Properties predicted by machine learning for possibly hypothetical materials (not first-principles results).

Task: estimate the ML-r²SCAN+rVV10 result for Ge (110) covered by Nb₃B₄ (001), lattice match 3 (remark: this method failed a lab check).
Answer: work of separation 3.27 J/m²

Task: estimate the ML-r²SCAN+rVV10 result for ZnSnAs₂ (110) covered by SrPd₂ (100) (remark: this method failed a lab check).
Answer: work of separation 1.81 J/m²

Task: estimate the ML-r²SCAN+rVV10 result for YGe (001) covered by FeSi₂ (010), lattice match 3 (remark: this method failed a lab check).
Answer: work of separation 2.42 J/m²

Q: What does ML-r²SCAN+rVV10 give for tetragonal BaTiO₃ (100) covered by hexagonal BN (0001) (remark: this method failed a lab check)?
A: The work of separation is 0.47 J/m².

Task: estimate the ML-r²SCAN+rVV10 result for F-43m GaN(110) on Fm-3m KCl(100) (remark: this method failed a lab check).
Answer: work of separation 0.47 J/m²

Q: What does ML-r²SCAN+rVV10 give for BaMgF₄ (010) covered by Ti₅Al₂C₃ (0001), lattice match 2 (remark: this method failed a lab check)?
A: The work of separation is 0.85 J/m².

Task: estimate the ML-r²SCAN+rVV10 result for cubic HfO₂ (110) covered by SnSe (100) [Pnma], lattice match 3 (remark: this method failed a lab check).
Answer: work of separation 0.76 J/m²

Task: estimate the ML-r²SCAN+rVV10 result for Pm-3m BaZrO3(110) on Pm-3m HfIr3(110) (remark: this method failed a lab check).
Answer: work of separation 2.53 J/m²

Q: What does ML-r²SCAN+rVV10 give for ZnSe (100) covered by body-centered cubic W (110) (remark: this method failed a lab check)?
A: The work of separation is 2.35 J/m².

Q: What does ML-r²SCAN+rVV10 give for Pm-3m Fe4N(110) on R-3m NaLuS2(10-14) (remark: this method failed a lab check)?
A: The work of separation is 1.60 J/m².

Task: estimate the ML-r²SCAN+rVV10 result for IrP₃ (110) covered by CoAl (110) (remark: this method failed a lab check).
Answer: work of separation 2.85 J/m²

Task: estimate the ML-r²SCAN+rVV10 result for LaRh (010) covered by KI (100) (remark: this method failed a lab check).
Answer: work of separation 0.49 J/m²

Task: estimate the ML-r²SCAN+rVV10 result for TiO₂ (110) [P4₂/mnm] covered by TaGe₂ (0001) (remark: this method failed a lab check).
Answer: work of separation 1.24 J/m²

Task: estimate the ML-r²SCAN+rVV10 result for MgO (100) covered by Sc₂O₂S (0001) (remark: this method failed a lab check).
Answer: work of separation 0.88 J/m²

Q: What does ML-r²SCAN+rVV10 give for Bi₂Te₃ (0001) covered by monoclinic MoTe₂ (001) (remark: this method failed a lab check)?
A: The work of separation is 0.28 J/m².

Q: What does ML-r²SCAN+rVV10 give for YGa₂ (101̄1) covered by Ti₂InN (0001) (remark: this method failed a lab check)?
A: The work of separation is 3.36 J/m².